# Surrogate-model predictions for materials that may not exist (not first-principles results)

At the ML-r2SCAN+U level, Ni and Si on each other's sites in Ni2SiO4 (space group Pnma) (charge: 0) shows a swap energy ΔE_swap for two nearby atoms of 3.24 eV. According to ML-r2SCAN meta-GGA, B/N site exchange in triclinic C8H18BBr2NO2 (space group P-1) (charge: 0) has a swap energy ΔE_swap for two nearby atoms of 2.23 eV.